Predictions of a model fitted to DFT for materials that may not exist

With ML-HSE06 with spin–orbit coupling, we obtain for the interface of In0.0625Al0.9375As0.9375P0.0625 with AlAs1−xPx (x = 0.25), coherently strained to (001)-oriented GaAs (remark: this method failed a lab check) a hole barrier from the first layer into the second of 0.1 eV.
With ML-HSE06, we obtain for Sr15Fe2Ti8O35 (C2/c) an estimated band gap of 1.8 eV.